Surrogate-model predictions

## film of Ag(110) (Fm-3m) on KMgH3(110) (Pm-3m)
estimated r²SCAN+rVV10 results
remark: this method failed a lab check: work of separation
work of separation (WoS): 1.05 J m-2

## ZnTiO3(0001)/Pt(001) interface
estimated r²SCAN+rVV10 results
remark: this method failed a lab check: a work of adhesion's change between two substrates
interfacial cleavage energy: 1.22 J m-2

## film of MoGe2(101) (Pnma) on AgCd2GaS4(110) (Pmn2_1)
estimated r²SCAN+rVV10 results
remark: this method failed a lab check: work of separation
work of separation (WoS): 1.33 J m-2

## film of SiTe2(01-11) (P-3m1) on ZrRu(110) (Pm-3m)
estimated r²SCAN+rVV10 results
work of separation (WoS): 2.67 J m-2